Estimated by a model fitted to DFT

Calculations on the complex formed by substitutional Ti on the Sc site and a Ni interstitial defect in cubic Sc$_2$O$_3$ (Ia$\bar{3}$, No. 206) with ML-HSE yield a binding energy (positive if they attract) (Ti_Sc(+1) + Ni_i(+2) → Ti_Sc–Ni_i(+3)) of -0.26 eV.
Calculations on the complex formed by substitutional Be on the Ge site and a Si vacancy in zinc-blende SiGe (long-range-ordered alloy) with estimated HSE yield a binding energy (positive if they attract) (between neutral defects) of 1.49 eV.
With ML-predicted HSE, we obtain for Br migration by the vacancy mechanism in HfSiO4 (I41/amd) (zircon-type, on O's site, paired with a vacancy of O, charge +1) a migration barrier of 4.22 eV.
Calculations on the complex formed by substitutional As on the O site and substitutional Ge on the Mg site in MgO with ML-HSE (remark: shallow levels aren't counted) yield a transition level above valence band (-1/-2) of 6.44 eV.